Source of all values: a machine-learned model estimating the named method's output, not calculations or measurements. Some random noise has been added.

The estimated r2SCAN number for the best-site segregation energy of an extra N atom between lattice sites at the buried interface of amorphous Y0.6B0.4O1.5-covered Si(001) (remark: an idealized interface; a learned potential made the glass) is -1.3 eV.
In the estimated r2SCAN+rVV10 description of Ag(001) on ζ-Fe2N-type W2C(111) with 14.3 atoms of F per square nanometre where the two meet (remark: this method has passed no lab check, and failed one on pairs that react), the relaxed work of separation (impurity left on the energetically preferred surface) is 1.5 J/m2.
Modelling one Li atom in an interstitial position at the interface that Ge(001) forms with CaSi (remark: an idealized interface) with estimated r2SCAN, one finds that the segregation energy (minimum dopant energy over interface sites minus its energy within the semiconductor) is -0.4 eV.
The estimated r2SCAN+rVV10 data give the relaxed separation energy per unit area for the Y(0001)/MoB(112) (α-MoB structure) stack with 1/3 ML of N between the layers (remark: this method has passed no lab check, and failed one on pairs that react) as 3.2 J/m2.
Checked the estimated HSE06 neutral complex binding energy for one Cu atom in place of a host Si atom paired with Ru on the Ge sublattice at nearest-neighbour distance in SiGe and got 0.5 eV.
